Properties predicted by machine learning for materials that may not exist.

ML-HSE06+SOC predicts that Hg0.625Zn0.375S0.8125Te0.1875/Zn0.8125Cd0.1875Se on In0.8125Ga0.1875P(001) (remark: this method failed a lab check) has a VBO (Hg₀.₆₂₅Zn₀.₃₇₅S₀.₈₁₂₅Te₀.₁₈₇₅ − Zn₀.₈₁₂₅Cd₀.₁₈₇₅Se) of 0.21 eV.

ML-HSE06+SOC predicts that a Ge/Al₀.₂₅Ga₀.₇₅As₀.₃₇₅P₀.₆₂₅ heterostructure grown on Si(001) (remark: this method failed a lab check) has a VBO (Ge − Al₀.₂₅Ga₀.₇₅As₀.₃₇₅P₀.₆₂₅) of 1.12 eV.

ML-HSE06+SOC gives a Ge₀.₉₃₇₅Sn₀.₀₆₂₅/Al₀.₁₈₇₅Ga₀.₈₁₂₅P heterostructure grown on AlAs₀.₅P₀.₅(001) (remark: this method failed a lab check) a VBO (Ge₀.₉₃₇₅Sn₀.₀₆₂₅ − Al₀.₁₈₇₅Ga₀.₈₁₂₅P) of 1.32 eV.

ML-HSE06+SOC gives an Al₀.₄₃₇₅Ga₀.₅₆₂₅As/AlAs₀.₈₇₅P₀.₁₂₅ heterostructure grown on Al₀.₇₅Ga₀.₂₅P(001) (remark: this method failed a lab check) a VBO (Al₀.₄₃₇₅Ga₀.₅₆₂₅As − AlAs₀.₈₇₅P₀.₁₂₅) of 0.44 eV.

ML-HSE06+SOC predicts that an In₀.₂₅Ga₀.₇₅Sb/Al₀.₇₅Ga₀.₂₅Sb heterostructure grown on GaSb(001) (remark: this method failed a lab check) has a VBO (In₀.₂₅Ga₀.₇₅Sb − Al₀.₇₅Ga₀.₂₅Sb) of 0.42 eV.

ML-HSE06+SOC predicts that an In₀.₁₂₅Ga₀.₈₇₅P/Ge heterostructure grown on GaP(001) (remark: this method failed a lab check) has a VBO (In₀.₁₂₅Ga₀.₈₇₅P − Ge) of -1.21 eV.

ML-HSE06+SOC predicts that an In₀.₅₆₂₅Al₀.₄₃₇₅P/Si₀.₀₆₂₅Ge₀.₉₃₇₅ heterostructure grown on Ge(110) (remark: this method failed a lab check) has a VBO (In₀.₅₆₂₅Al₀.₄₃₇₅P − Si₀.₀₆₂₅Ge₀.₉₃₇₅) of -1.21 eV.

ML-HSE06+SOC gives an AlAs₀.₈₇₅Sb₀.₁₂₅/In₀.₆₈₇₅Ga₀.₃₁₂₅As heterostructure grown on GaAs(001) (remark: this method failed a lab check) a VBO (AlAs₀.₈₇₅Sb₀.₁₂₅ − In₀.₆₈₇₅Ga₀.₃₁₂₅As) of -0.50 eV.

ML-HSE06+SOC predicts that a Cd₀.₂₅Mg₀.₇₅Te/Hg₀.₅Cd₀.₅S₀.₁₂₅Te₀.₈₇₅ heterostructure grown on CdTe(001) (remark: this method failed a lab check) has a VBO (Cd₀.₂₅Mg₀.₇₅Te − Hg₀.₅Cd₀.₅S₀.₁₂₅Te₀.₈₇₅) of -0.65 eV.

ML-HSE06+SOC predicts that In0.8125Ga0.1875As0.5P0.5/In0.3125Al0.375Ga0.3125As0.6875Sb0.3125 on InP(001) (remark: this method failed a lab check) has a VBO (In₀.₈₁₂₅Ga₀.₁₈₇₅As₀.₅P₀.₅ − In₀.₃₁₂₅Al₀.₃₇₅Ga₀.₃₁₂₅As₀.₆₈₇₅Sb₀.₃₁₂₅) of -0.37 eV.

ML-HSE06+SOC predicts that an In₀.₈₁₂₅Ga₀.₁₈₇₅P/Si₀.₅₆₂₅Ge₀.₄₃₇₅ heterostructure grown on Si(001) (remark: this method failed a lab check) has a VBO (In₀.₈₁₂₅Ga₀.₁₈₇₅P − Si₀.₅₆₂₅Ge₀.₄₃₇₅) of -0.28 eV.

ML-HSE06+SOC predicts that InP/Si0.71875Ge0.21875Sn0.0625 on InP(001) (remark: this method failed a lab check) has a VBO (InP − Si₀.₇₁₈₇₅Ge₀.₂₁₈₇₅Sn₀.₀₆₂₅) of -0.63 eV.

ML-HSE06+SOC predicts that an In₀.₅Ga₀.₅As/InAs₀.₆₂₅P₀.₃₇₅ heterostructure grown on GaAs₀.₈₇₅Sb₀.₁₂₅(001) (remark: this method failed a lab check) has a VBO (In₀.₅Ga₀.₅As − InAs₀.₆₂₅P₀.₃₇₅) of 0.04 eV.

ML-HSE06+SOC gives a Zn₀.₀₆₂₅Cd₀.₉₃₇₅Te/Hg₀.₁₈₇₅Cd₀.₈₁₂₅S₀.₄₃₇₅Te₀.₅₆₂₅ heterostructure grown on CdTe(001) (remark: this method failed a lab check) a VBO (Zn₀.₀₆₂₅Cd₀.₉₃₇₅Te − Hg₀.₁₈₇₅Cd₀.₈₁₂₅S₀.₄₃₇₅Te₀.₅₆₂₅) of 0.06 eV.

ML-HSE06+SOC predicts that In0.1875Ga0.8125As0.375P0.625/GaAs on Ge0.9375Sn0.0625(001) (remark: this method failed a lab check) has a VBO (In₀.₁₈₇₅Ga₀.₈₁₂₅As₀.₃₇₅P₀.₆₂₅ − GaAs) of -0.20 eV.

ML-HSE06+SOC predicts that Al0.125Ga0.875As0.625P0.375/In0.4375Ga0.5625P on AlAs0.75P0.25(001) (remark: this method failed a lab check) has a VBO (Al₀.₁₂₅Ga₀.₈₇₅As₀.₆₂₅P₀.₃₇₅ − In₀.₄₃₇₅Ga₀.₅₆₂₅P) of 0.26 eV.

ML-HSE06+SOC predicts that an InAs/AlAs₀.₀₆₂₅Sb₀.₉₃₇₅ heterostructure grown on In₀.₀₆₂₅Al₀.₉₃₇₅As(001) (remark: this method failed a lab check) has a VBO (InAs − AlAs₀.₀₆₂₅Sb₀.₉₃₇₅) of -0.32 eV.

ML-HSE06+SOC gives a Hg₀.₅₆₂₅Zn₀.₃₁₂₅Mg₀.₁₂₅Se/Al₀.₅₆₂₅Ga₀.₄₃₇₅As₀.₅Sb₀.₅ heterostructure grown on Zn₀.₆₂₅Cd₀.₃₇₅Se(001) (remark: this method failed a lab check) a VBO (Hg₀.₅₆₂₅Zn₀.₃₁₂₅Mg₀.₁₂₅Se − Al₀.₅₆₂₅Ga₀.₄₃₇₅As₀.₅Sb₀.₅) of -0.68 eV.

ML-HSE06+SOC predicts that an In₀.₉₃₇₅Ga₀.₀₆₂₅P/InAs₀.₅₆₂₅P₀.₄₃₇₅ heterostructure grown on In₀.₄₃₇₅Ga₀.₅₆₂₅As(001) (remark: this method failed a lab check) has a VBO (In₀.₉₃₇₅Ga₀.₀₆₂₅P − InAs₀.₅₆₂₅P₀.₄₃₇₅) of -0.37 eV.

ML-HSE06+SOC gives an InAs/In₀.₄₃₇₅Ga₀.₅₆₂₅P₀.₄₃₇₅Sb₀.₅₆₂₅ heterostructure grown on InSb(001) (remark: this method failed a lab check) a VBO (InAs − In₀.₄₃₇₅Ga₀.₅₆₂₅P₀.₄₃₇₅Sb₀.₅₆₂₅) of -0.26 eV.

ML-HSE06+SOC predicts that In0.75Al0.25P/In0.1875Al0.3125Ga0.5As0.875Sb0.125 on In0.125Al0.875As(001) (remark: this method failed a lab check) has a VBO (In₀.₇₅Al₀.₂₅P − In₀.₁₈₇₅Al₀.₃₁₂₅Ga₀.₅As₀.₈₇₅Sb₀.₁₂₅) of -0.64 eV.

ML-HSE06+SOC predicts that an Al₀.₇₅Ga₀.₂₅As₀.₉₃₇₅P₀.₀₆₂₅/In₀.₄₃₇₅Al₀.₅₆₂₅As₀.₃₇₅P₀.₆₂₅ heterostructure grown on Ge(110) (remark: this method failed a lab check) has a VBO (Al₀.₇₅Ga₀.₂₅As₀.₉₃₇₅P₀.₀₆₂₅ − In₀.₄₃₇₅Al₀.₅₆₂₅As₀.₃₇₅P₀.₆₂₅) of 0.08 eV.

ML-HSE06+SOC gives Al0.4375Ga0.5625P0.6875Sb0.3125/InAs on In0.25Ga0.75As(001) (remark: this method failed a lab check) a VBO (Al₀.₄₃₇₅Ga₀.₅₆₂₅P₀.₆₈₇₅Sb₀.₃₁₂₅ − InAs) of -0.22 eV.

ML-HSE06+SOC predicts that an In₀.₁₈₇₅Al₀.₈₁₂₅N/Al₀.₈₇₅Ga₀.₁₂₅N heterostructure grown on AlN(0001) (remark: this method failed a lab check) has a VBO (In₀.₁₈₇₅Al₀.₈₁₂₅N − Al₀.₈₇₅Ga₀.₁₂₅N) of 0.50 eV.